Output of a DFT surrogate for known or invented materials:

C on Sb's site in TaRuSb (space group F-43m) was studied in ML-HSE06 (remark: further charges may be stable), where its trap level E_t − E_v (0/1-) equals 0.56 eV.
Within ML-r2SCAN+rVV10 with HSE06 band edges, arsenic at the tellurium position (AsTe) in Te2SeO7 (space group No. 31) (remark: further charges may be stable) is found to have a trap level E_t − E_v (0/1-) of 1.52 eV.
Within ML-HSE06, nitrogen at the sulfur position (NS) in Na3AuS2 (space group No. 167) (remark: further charges may be stable) is found to have a trap level E_t − E_v (0/1-) of 1.93 eV.
Within ML-HSE06, chromium at the barium position (CrBa) in BaSrNBr (space group No. 166) (remark: further charges may be stable) is found to have a trap level E_t − E_v (0/1-) of 2.00 eV.
Nitrogen at the oxygen position (NO) in Zn2OS (space group No. 122) was studied in ML-HSE06 (remark: further charges may be stable), where its trap level E_t − E_v (0/1-) equals 0.90 eV.
Within ML-r2SCAN with HSE06 band edges, calcium at the zinc position (CaZn) in ordered Mg0.75Zn0.25O (space group No. 8) (remark: further charges may be stable) is found to have a trap level E_t − E_v (0/1-) of 5.01 eV.
Within ML-HSE06, oxygen on the calcium site (OCa) in Ra3CaP2O9 (space group No. 5) (remark: further charges may be stable) is found to have a trap level E_t − E_v (0/1-) of 2.21 eV.
A magnesium vacancy (VMg) in Mg3MnSe4 (space group No. 215) was studied in ML-HSE06 (remark: further charges may be stable), where its trap level E_t − E_v (0/1-) equals 1.23 eV.
Within ML-r2SCAN with HSE06 band edges, zirconium at the dysprosium position (ZrDy) in double perovskite Sr2DyNbO6 (remark: further charges may be stable; 4f levels left out) is found to have a trap level E_t − E_v (0/1-) of 4.76 eV.
Within ML-r2SCAN with HSE06 band edges, chlorine at the sulfur position (ClS) in CuNbS3 (space group No. 62) (remark: further charges may be stable) is found to have a trap level E_t − E_v (0/1-) of 0.99 eV.
Iron at the tin position (FeSn) in Cu2ZnSnS4 (space group No. 31) was studied in ML-r2SCAN with HSE06 band edges (remark: further charges may be stable), where its trap level E_t − E_v (0/1-) equals 0.37 eV.
Within ML-DD-RSH-CAM, cobalt at the aluminum position (CoAl) in Os2Al3 (space group No. 60) (remark: further charges may be stable) is found to have a trap level E_t − E_v (0/1-) of 0.37 eV.
Nitrogen at the arsenic position (NAs) in CdGeAs2 (space group No. 122) was studied in ML-r2SCAN+rVV10 with HSE06 band edges (remark: further charges may be stable), where its trap level E_t − E_v (0/1-) equals 0.73 eV.
Fe on Se's site in CsAsSe2 (space group Pbca) was studied in ML-HSE06 (remark: further charges may be stable), where its trap level E_t − E_v (0/1-) equals 1.25 eV.
V on Si's site in Ba2SiSe4 (space group P21/m) was studied in ML-HSE06 (remark: further charges may be stable), where its trap level E_t − E_v (0/1-) equals 1.48 eV.
Within ML-HSE06, carbon at the nitrogen position (CN) in ordered Sc0.25Al0.75N (space group No. 8) (remark: further charges may be stable) is found to have a trap level E_t − E_v (0/1-) of 1.74 eV.
A sulfur vacancy (VS) in Zr5Tl8S17 (space group No. 194) was studied in ML-HSE06 (remark: further charges may be stable), where its trap level E_t − E_v (0/1-) equals 1.00 eV.
Within ML-r2SCAN with HSE06 band edges, N on C's site in C14H20N4S (space group P21) (remark: further charges may be stable) is found to have a trap level E_t − E_v (0/1-) of 2.16 eV.
Ge on P's site in CdSnSbP (space group Cc) was studied in ML-DD-RSH-CAM (remark: further charges may be stable), where its trap level E_t − E_v (0/1-) equals 0.03 eV.
Nickel at the cobalt position (NiCo) in CaFe2O4-type CaCo2O4 was studied in ML-r2SCAN with HSE06 band edges (remark: further charges may be stable), where its trap level E_t − E_v (0/1-) equals 1.77 eV.
C on N's site in Ca3VN3 (space group Cmcm) was studied in ML-HSE06 (remark: further charges may be stable), where its trap level E_t − E_v (0/1-) equals 0.82 eV.
Within ML-DD-RSH-CAM, boron at the cadmium position (BCd) in CdTa2F12 (space group No. 2) (remark: further charges may be stable) is found to have a trap level E_t − E_v (0/1-) of 9.34 eV.
Gallium at the iridium position (GaIr) in K2La2IrO7 (space group No. 167) was studied in ML-HSE06 (remark: further charges may be stable), where its trap level E_t − E_v (0/1-) equals 0.78 eV.
Within ML-HSE06, As on O's site in KErO2 (space group R-3m) (remark: further charges may be stable; 4f levels left out) is found to have a trap level E_t − E_v (0/1-) of 3.15 eV.
Aluminum at the silicon position (AlSi) in Ga2SiN3 (space group No. 14) was studied in ML-r2SCAN with HSE06 band edges (remark: further charges may be stable), where its trap level E_t − E_v (0/1-) equals 0.69 eV.
Nitrogen on the gallium site (NGa) in chalcopyrite Ga0.5Al0.5N was studied in ML-DD-RSH-CAM (remark: further charges may be stable), where its trap level E_t − E_v (0/1-) equals 2.99 eV.
Within ML-HSE06, lithium at the calcium position (LiCa) in Ca2PBr (space group No. 227) (remark: further charges may be stable) is found to have a trap level E_t − E_v (0/1-) of 0.57 eV.
Within ML-HSE06, silicon at the arsenic position (SiAs) in chalcopyrite-ordered In0.5Ga0.5As (remark: further charges may be stable) is found to have a trap level E_t − E_v (0/1-) of 0.04 eV.
Interstitial hydrogen (H_i) in TiCoSb (space group No. 216) was studied in ML-r2SCAN with HSE06 band edges (remark: further charges may be stable), where its trap level E_t − E_v (0/1-) equals 1.39 eV.
A nitrogen interstitial (N_i) in Na2Be11Al3N11 (space group No. 4) was studied in ML-r2SCAN with HSE06 band edges (remark: further charges may be stable), where its trap level E_t − E_v (0/1-) equals 2.21 eV.
Hf vacancy in Hf3N4 (space group Pbam) was studied in ML-HSE06 (remark: further charges may be stable), where its trap level E_t − E_v (0/1-) equals 0.68 eV.
Nitrogen at the oxygen position (NO) in Rb4NaPu3O12 (space group No. 229) was studied in ML-r2SCAN with HSE06 band edges (remark: further charges may be stable), where its trap level E_t − E_v (0/1-) equals 1.93 eV.